Estimates for ideal, clean interfaces

We ran ML-r2SCAN+rVV10 on P-3m1 Ta2C(10-10) on I4/mcm Nb5Ge3(110) and found that its work of separation is 6.4 J/m².
When a film of ScSb(100) on CaZnF₄(001) is calculated with ML-r2SCAN+rVV10 (remark: this method failed a lab check: work of separation), the work of separation is 0.7 J/m².
When a film of YH₂(110) on TaMoN(001) is calculated with ML-r2SCAN+rVV10, the work of separation is 1.7 J/m².
We ran ML-r2SCAN+rVV10 on a film of HfC(100) on ThTe(111) and found that its work of separation is 1.8 J/m².
We ran ML-r2SCAN+rVV10 on a film of GaAs(110) on SrHfO₃(001) and found that its work of separation is 1.3 J/m².
When Cmcm YGe(010) on P4/mmm PdHg(110) is calculated with ML-r2SCAN+rVV10, the work of separation is 2.3 J/m².
We ran ML-r2SCAN+rVV10 on a film of LaYO₃(110) on InF₃(011̄2) and found that its work of separation is 1.8 J/m².
We ran ML-r2SCAN+rVV10 on a film of Ru₇B₃(112̄0) on KBr(110) (remark: this method failed a lab check: work of separation) and found that its work of separation is 0.8 J/m².